Compound & Space group & Method & R at λ = 633 nm [%] \\
\hline
orthorhombic Y-Pd-Pt-Au compound Y6PdPt2Au9 & Fmmm & ML-r2SCAN & 50.5 \\
monoclinic Ca-Pd-Cu compound Ca3Pd2Cu2 & C2/m & ML-r2SCAN & 57.6 \\
orthorhombic Y-Mg-Ir compound Y6Mg5Ir & Cmmm & ML-r2SCAN & 53.2 \\
monoclinic Ta-Ru-Al compound Ta4Ru3Al & C2/m & ML-r2SCAN & 57.7 \\